{"formula": "HfK3LaS8Y2", "sg": "P-1, No. 2", "xc": "ML-r2SCAN+rVV10 shifted to the HSE06 gap", "refractive index n (λ = 589 nm)": 2.34}
{"formula": "HMnFe4O8", "sg": "F-43m", "xc": "ML-r2SCAN+U and HSE06", "maximum thin-film energy harvesting figure of merit [GPa]": 0.26}
{"formula": "FrLiPd4Se6Th2Zn", "sg": "Pc, No. 7", "xc": "ML-hybrid DFT (HSE06)", "predicted min. direct gap [eV]": 1.22}
{"formula": "S2ScTl", "sg": "P63/mmc, No. 194", "xc": "ML-DFT (r2SCAN)", "in-plane (ab) hole effective mass [mₑ]": 0.69}
{"formula": "Hf4OsP", "sg": "P4/mcc, No. 124", "xc": "ML-DFT (r2SCAN)", "elastic stiffness C13 [GPa]": 112}
{"formula": "CFeTh", "sg": "Pm, No. 6", "xc": "ML-DFT (r2SCAN)", "Weiss temperature [K]": -345}
{"formula": "AgBi4Ir2", "sg": "R-3m, No. 166", "xc": "ML-DFT (r2SCAN)", "reflectivity for light of wavelength 633 nm [%]": 56.7}
{"formula": "GaMg3Pd5PtY6", "sg": "I-4m2, No. 119", "xc": "ML-DFT (r2SCAN)", "mean imaginary part of the interband dielectric function from 800 to 2500 nm": 39.8}
{"formula": "CaP3Rh4Sr2", "sg": "P-4m2, No. 115", "xc": "ML-DFT (r2SCAN)", "mean imaginary part of the interband dielectric function from 800 to 2500 nm": 27.6}
{"formula": "AuScZr2", "sg": "P4/mmm, No. 123", "xc": "ML-DFT (r2SCAN)", "bulk modulus [GPa]": 101}
{"formula": "Ag2Er2O10Si2Te", "sg": "P21/c, No. 14", "xc": "ML-DFT (r2SCAN)", "formation energy per atom including spin-orbit coupling [eV/atom]": -2.51}
{"formula": "fcc Ni (111) on top of MAX-phase Ti2GaN (10-10)", "xc": "ML-r2SCAN+rVV10", "minimum distance across the interface d_min [Å]": 2.16}
{"formula": "Cs2F7Sb", "sg": "C2/c, No. 15", "xc": "ML-r2SCAN shifted to the HSE06 gap", "Abbe coefficient": 82}
{"formula": "As4Eu3Pt4", "sg": "Pmmm, No. 47", "xc": "ML-DFT (r2SCAN)", "Debye temperature θD [K]": 224}
{"formula": "InKLuNbO6", "sg": "R3m, No. 160", "xc": "ML-DFT (r2SCAN)", "energy spacing of the two uppermost valence bands [eV]": 0.015}
{"formula": "BiCs3LaO6Sb", "sg": "P21/c, No. 14", "xc": "ML-r2SCAN with spin–orbit coupling", "r2SCAN Eg w/ SOC [eV]": 2.09}
{"formula": "amorphous indium-germanium-tellurium (28 at.% In, 6 at.% Ge and 66 at.% Te)", "xc": "ML-r2SCAN+rVV10", "remark": "a learned potential made the glass", "mean coordination number ⟨r⟩": 3.1}
{"formula": "Y4BiSbSe2", "sg": "P2/m", "xc": "ML-r2SCAN+rVV10", "color coordinate L*": 61.6}
{"formula": "CGa3O2", "sg": "Fddd, No. 70", "xc": "ML-DFT (r2SCAN)", "total density of states (TDOS) at EF [per eV per atom]": 0.091}
{"formula": "AgBrO6Y2", "sg": "R3, No. 146", "xc": "ML-DFT (r2SCAN)", "crystal binding energy relative to isolated atoms [eV/atom]": 4.86}
{"formula": "AsNa3OS3", "sg": "Pnma, No. 62", "xc": "ML-DFT (r2SCAN)", "electronic band gap at the r2SCAN level without SOC [eV]": 2.77}
{"formula": "amorphous Zn-Ga-O (cation ratio Zn:Ga = 55:45)", "xc": "ML-r2SCAN+rVV10", "remark": "a learned potential made the glass", "average bond length d_avg [Å]": 1.934}
{"formula": "AsBiMgO5 (001) surface", "sg": "P-1, No. 2", "case": "from the bulk band edges", "xc": "ML-hybrid DFT (HSE06)", "electron affinity [eV]": 2.38}
{"formula": "SrCa4Te5", "sg": "C2/m", "case": "at 300 K", "xc": "ML-DFT (r2SCAN)", "volumetric specific heat at constant volume [MJ/(m³ K)]": 1.21}